Estimated by a model fitted to DFT

| formula | system | functional | binding energy (positive if they attract) (Ca_Ti(-2) + N_O(+7) → Ca_Ti–N_O(+5)) [eV] |
|---|---|---|---|
| anatase TiO2 | calcium-nitrogen pair (Ca_Ti–N_O) | ML-estimated HSE06 hybrid DFT | 1.88 |